Estimates, from a fitted model

For each compound: ML-estimated band gap [eV]; ML-estimated coefficient of thermal conductivity [W/m·K]; ML-estimated formation enthalpy [eV atom⁻¹]; ML-estimated volume per atom [Å³]; ML-estimated highest zone-center phonon frequency [cm-1]
Sr2ZnP2 (space group Cmc2_1, #36), 1.69 2.06 -1.05 25 292
HfSe0.45O1.55, 3.41 5.1 -3.36 13.7 633
CaPdCl4O12, 2.70 1.95 -0.52 15.2 1119
Cs2SnCl5.4Br0.6, 4.16 0.63 -1.77 31 315
Ba0.6Sn0.4PbS3, 1.64 0.61 -0.91 26 356
KVCu2S4, 1.46 1.60 -0.87 22 465
Sr2Nd2Fe4O11, 1.91 3.85 -2.64 12.3 679
Cs0.94I3Rb0.06Sn, 1.31 0.367 -1.03 45 87.5